| formula | symmetry | case | method | remark | result |
|---|---|---|---|---|---|
| tetragonal Ba₃Ca₄Si₃Tc₂Ge₅ | P4mm | - | ML-r2SCAN+rVV10 | - | resistivity times mean free path along best axis 34.5 ×10⁻¹⁶ Ω m² |
| CaMn2SnO6 | P1 | - | ML-r2SCAN+U and HSE06 | - | largest shear thickness coupling k2 2.7 % |
| orthorhombic AlCuHf₂ | Pnnm | - | ML-r²SCAN | - | highest plasma frequency 3.63 eV |
| monoclinic MoAlLaCaO₆ | Pc | - | ML-r2SCAN+U and HSE06 | - | electronic polarisability 15.8 Å³ per formula unit |
| cubic Fe₄LaN₁₂ | Im3̄ | - | ML-r²SCAN | - | states at Fermi level 0.252 per eV per atom |
| orthorhombic Cu₄ScLa | Immm | - | ML-r²SCAN | - | reflectance (dip in reflectance) 41.6 % |
| Pnma PdSi(011) on Fm-3m CaO(100), fit 2 | - | - | ML-r2SCAN+rVV10 with HSE06 band edges | this method failed a lab check | hole barrier 3.39 eV |
| monoclinic Bi₅Cu₃Li₂Sr₅S₁₅ | Pm | - | ML-r2SCAN+rVV10 and r2SCAN | - | largest clamped film e31f 0.63 C/m² |
| wurtz-stannite CdAg₂GeS₄ | - | - | ML-r2SCAN+rVV10 | - | elastic constant (C66) 14.1 GPa |
| orthorhombic PdK₂Se₂ | Immm | - | ML-r2SCAN+rVV10 and r2SCAN | - | mean longitudinal polar phonon 19.2 meV |
| Al2SiAg2GeSe8 | P-1 | - | ML-r2SCAN+rVV10 and r2SCAN | - | elastic constant (C13) 20 GPa |
| AsS2 | C2 | at 300 K | ML-r2SCAN+rVV10 | - | lattice thermal conductivity (c) 0.97 W/(m K) |
| orthorhombic TiAcPO₂ | Cmcm | - | ML-r²SCAN | - | states at Fermi level with spin-orbit coupling 0.0151 per eV per atom |
| orthorhombic V₂CsSbO₈ | Pnma | - | ML-r2SCAN shifted to the HSE06 gap | - | refractive index at 589 nm (along c) 1.95 |
| tetragonal BiLiF₄ | I4₁/a | - | ML-r²SCAN | - | hole mass (in the ab plane) 4.2 m_e |
| tetragonal Bi₄Pd₃CaSr₂ | P4̄m2 | - | ML-r2SCAN+rVV10 | - | elastic constant (C11) 79 GPa |